Surrogate-model predictions

| compound | method | remark | work of separation W_sep [J m⁻²] |
|---|---|---|---|
| P4/mbm Hf3Ge2(110) on P21/m HfS3(001) | ML-estimated r2SCAN+rVV10 | this method failed a lab check: work of separation | 2.52 |
| cubic Sc₃InN(100)/hexagonal Cd(101̄1) interface | ML-estimated r2SCAN+rVV10 | - | 1.96 |
| Pm-3m PaIr3(100) on P4/mmm TiAlN2(110) [rock salt (100)] | ML-estimated r2SCAN+rVV10 | - | 3.98 |
| hexagonal Pd₂Si(101̄0)/cubic Cs₂GeF₆(111) interface | ML-estimated r2SCAN+rVV10 | this method failed a lab check: work of separation | 0.29 |